Machine-learning estimates, not calculations

Compound; Symmetry; System; Theory; Remark; Result
polar orthorhombic HfO2; -; interstitial fluorine next to a H_i interstitial; ML-estimated HSE06; shallow levels aren't counted; (+1/0) level measured from the valence band maximum 0.91 eV
Si2N2O; Cmc21; Se substituting for N next to a C interstitial; surrogate HSE06; -; binding energy of the complex formed via Se_N(+1) + C_i(+2) → Se_N–C_i(+3) -1.56 eV
In0.5Ga0.5As, with In and Ga in alternate (001) planes (the real alloy is mostly random); -; S substituting for As immediately neighbouring P on the As sublattice; ML-HSE06; -; binding energy (positive if they attract) (Fermi level at mid-gap) 0 eV
4H-SiC; -; C atom occupying a Si site next to a Na_i interstitial; estimated HSE06; -; binding energy associated with C_Si(0) + Na_i(+1) → C_Si–Na_i(+1) 0.33 eV